Crystal  Symmetry  System  Functional  Remark  Result
1L ZrSe2 supported on Au (111)  -  -  ML-r²SCAN+rVV10  -  unrelaxed work of separation W_sep 0.65 J m-2
non-crystalline Si30.6La9.1O31.4N29  -  -  ML-r2SCAN  a learned potential made the glass  zero-frequency dielectric constant 11.4
monoclinic KCd26Se26At  Cm  -  ML-HSEsol  -  estimated bandgap 1.39 eV
tetragonal CsRuIrSi2  I-4m2  -  ML-r2SCAN  -  bulk elastic modulus 48.6 GPa
tetragonal Mn6NbNi6Ge11  P4/mmm  -  ML-r2SCAN  -  bare plasma frequency ωpl 2.66 eV
trigonal ZrBe6Cu5NiAu4  P3m1  -  ML-r2SCAN  -  estimated bandgap 0.00 eV
Re2P on SiGe(110)  -  -  ML-r²SCAN with HSE06 band edges  this method failed a lab check  Ec − EF at the interface 0.65 eV
Mn6CoPdO14  F-43m  neutral O vacancy, O-rich  ML-r2SCAN  -  energy of formation 2.46 eV
orthorhombic Cr2TiO3  Cmc21  -  ML-r2SCAN  -  heat of formation -2.19 eV atom⁻¹
Cl2CoF6  P21/c  -  ML-HSE06  -  estimated bandgap 1.55 eV
Fe5Si3  Im-3m  (100) surface  ML-r2SCAN  -  vacuum work function 4.29 eV
monoclinic AuSeO4  C2/c  -  ML-r2SCAN  without LO-TO splitting  maximum zone-center phonon frequency (no LO-TO splitting) 854 cm-1
monoclinic Rb2LiPaTe4  P21/c  -  ML-HSE06  -  estimated bandgap 1.61 eV
EuGeSbO6  P312  -  ML-r2SCAN  -  heat of formation -2.17 eV atom⁻¹
trigonal GaTa3N6  P-31m  -  ML-r2SCAN  -  heat of formation -0.87 eV atom⁻¹
In2TeS5  P-3m1  (10-11) surface  ML-r2SCAN  -  ionisation energy 5.81 eV
monoclinic GaInSe3  Cc  (100) facet  ML-r²SCAN+rVV10  -  specific surface energy 0.53 J m-2
bilayer YOF  -  -  ML-r²SCAN+rVV10  this method failed a lab check  W_sep 0.402 J m-2
non-crystalline silicon-tellurium-sulfur (4 at.% Si, 65 at.% Te and 31 at.% S)  -  -  ML-r²SCAN with HSE06's shift  a learned potential made the glass; this method failed a lab check  estimated Eg (Tauc) 0.61 eV
Ga2Te  P63/mmc  -  ML-r²SCAN+rVV10  -  estimated bandgap 0.00 eV
Li5Ga5Te5Se2S3  C2  -  ML-r2SCAN  -  ion-clamped dielectric constant (r²SCAN) 5.82
junction between Ga0.25In0.75As and MgSe0.8125S0.1875, strained to InAs (001)  -  -  ML-HSE06+SOC  this method failed a lab check  CBM of MgS0.1875Se0.8125 relative to In0.75Ga0.25As 1.34 eV
Nb3WSe8 bilayer  -  -  ML-r²SCAN+rVV10  this method failed a lab check  W_sep 0.371 J m-2
interface between Al (111) and CaMoO4 (001)  -  -  ML-r²SCAN+rVV10 with HSE06 band edges  -  Ec − EF at the interface 0.44 eV
triclinic BaAg2GeSeS3  P1  -  ML-r²SCAN+rVV10  -  effective mass of electrons 0.30 m_0
orthorhombic La6Cr2O15  Ccc2  -  ML-r2SCAN  -  electronic dielectric constant 4.30
Hf2S (10-10) grown on Li (110)  -  -  ML-r²SCAN+rVV10  this method failed a lab check  ideal work of separation 1.69 J m-2
non-crystalline B-Y-Sr-O (cation ratio B:Y:Sr = 44:40:16)  -  -  ML-r²SCAN with HSE06's shift  a learned potential made the glass; this method failed a lab check  estimated Eg (Tauc) 6.08 eV
Ir2ZnIn4  R-3m  -  ML-r2SCAN  -  estimated bandgap 0.00 eV
PtSb15Si16Te48  P1  (001) surface  ML-r²SCAN+rVV10  -  specific surface energy 0.19 J m-2
amorphous La55Nb30Si15 oxide  -  -  ML-r²SCAN+rVV10  a learned potential made the glass  energy of formation -3.42 eV atom⁻¹
Ti4In2Bi  Fd-3m  (331) surface  ML-r²SCAN+rVV10  -  specific surface energy 1.37 J m-2